Machine-learning estimates, not calculations

{"formula": "thorium monotelluride (110) [Pm-3m] grown on tantalum disilicide (10-10) [P6422]", "xc": "ML-r2SCAN+rVV10", "separation work [J m⁻²]": 2.55}
{"formula": "lanthanum phosphide (100) [Fm-3m] grown on magnesium antimonide (10-11) [P-3m1]", "xc": "ML-r2SCAN+rVV10", "separation work [J m⁻²]": 0.97}
{"formula": "P63/mmc Ti3Al(0001) on P63/mmc Tc(0001)", "xc": "ML-r2SCAN+rVV10", "separation work [J m⁻²]": 5.08}
{"formula": "tantalum nitride (10-11) [P-62m] grown on copper niobium sulfide (110) [P-43m]", "xc": "ML-r2SCAN+rVV10", "remark": "this method failed a lab check: work of separation", "separation work [J m⁻²]": 1.44}
{"formula": "cesium chloride (110) [Pm-3m] grown on calcium sulfide (100) [Fm-3m]", "xc": "ML-r2SCAN+rVV10", "separation work [J m⁻²]": 0.42}
{"formula": "PaIr3 (100) [Pm-3m] grown on SrNb4O6 (001) [P4/mmm]", "xc": "ML-r2SCAN+rVV10", "separation work [J m⁻²]": 2.72}
{"formula": "Fm-3m Co2MnAl(111) on Pm-3m TmAu(110)", "xc": "ML-r2SCAN+rVV10", "separation work [J m⁻²]": 3.31}
{"formula": "lithium sulfide (110) [Fm-3m] grown on lanthanum indate (100) [Pnma]", "xc": "ML-r2SCAN+rVV10", "separation work [J m⁻²]": 1.25}
{"formula": "iridium (110) [Fm-3m] grown on Ba2Bi2O5 (100) [P21/c]", "xc": "ML-r2SCAN+rVV10", "remark": "this method failed a lab check: work of separation", "separation work [J m⁻²]": 1.76}
{"formula": "niobium ditelluride (10-1) [C2/m] grown on germanium telluride (11-20) [R3m]", "xc": "ML-r2SCAN+rVV10", "remark": "this method failed a lab check: work of separation", "separation work [J m⁻²]": 0.26}
{"formula": "Ru2Si (001) [Pnma] grown on zirconium monosilicide (010) [Cmcm]", "xc": "ML-r2SCAN+rVV10", "separation work [J m⁻²]": 3.71}
{"formula": "trititanium aluminide (0001) [P63/mmc] grown on potassium phosphide (10-10) [P63/mmc]", "xc": "ML-r2SCAN+rVV10", "remark": "this method failed a lab check: work of separation", "separation work [J m⁻²]": 0.79}
{"formula": "nickel carbide (11-23) [R-3c] grown on Pt2Ge (10-10) [P-62m]", "xc": "ML-r2SCAN+rVV10", "separation work [J m⁻²]": 3.55}
{"formula": "niobium arsenide (103) [I41md] grown on iridium (111) [Fm-3m]", "xc": "ML-r2SCAN+rVV10", "separation work [J m⁻²]": 3.54}
{"formula": "YNi2 (111) [Fd-3m] grown on lanthanum (100) [Fm-3m]", "xc": "ML-r2SCAN+rVV10", "separation work [J m⁻²]": 2.36}
{"formula": "palladium monotelluride (10-10) [P63/mmc] grown on YGe3 (021) [Cmcm]", "xc": "ML-r2SCAN+rVV10", "separation work [J m⁻²]": 1.19}
{"formula": "cesium hexachloroplumbate(IV) (100) [Fm-3m] grown on silica (001) [P41212]", "xc": "ML-r2SCAN+rVV10", "separation work [J m⁻²]": 1.27}
{"formula": "bismuth (0001)/tantalum pentoxide (100) (B-type pentoxide type)", "xc": "ML-r2SCAN+rVV10", "remark": "this method failed a lab check: a work of adhesion's change between two substrates", "ideal work of separation (W_sep) [J m⁻²]": 0.33}
{"formula": "terbium nitride (100) [Fm-3m] grown on silicon (100) [Fd-3m]", "xc": "ML-r2SCAN+rVV10", "separation work [J m⁻²]": 1.73}
{"formula": "PrCd (111) [Pm-3m] grown on potassium (110) [Im-3m]", "xc": "ML-r2SCAN+rVV10", "separation work [J m⁻²]": 0.74}
{"formula": "PdGa (100) [P213] grown on molybdenum monoboride (001) [I41/amd]", "xc": "ML-r2SCAN+rVV10", "separation work [J m⁻²]": 3}
{"formula": "copper aluminum disulfide (110) [I-42d] grown on scandium(III) sulfide (001) [Fddd]", "xc": "ML-r2SCAN+rVV10", "separation work [J m⁻²]": 1.33}
{"formula": "scandium dodecaboride (110) [Fm-3m] grown on aluminum nitride (11-20) [P63mc]", "xc": "ML-r2SCAN+rVV10", "remark": "this method failed a lab check: work of separation", "separation work [J m⁻²]": 3.24}
{"formula": "Ir2Si (001) [Pnma] grown on SrSn (001) [Cmcm]", "xc": "ML-r2SCAN+rVV10", "separation work [J m⁻²]": 2.06}